Machine-learning estimates, not calculations

[ML-predicted HSE06] 4H-SiC, Bi on C's site next to P on C's site (remark: shallow levels aren't counted): ε(+2/0) above the valence band maximum = 2.24 eV
[ML-estimated HSE06] CuAu-type InGaAs2, Ti_In-V_In pair, an ordered alloy (remark: shallow levels aren't counted): position of the -1/-2 level above the VBM = 0.56 eV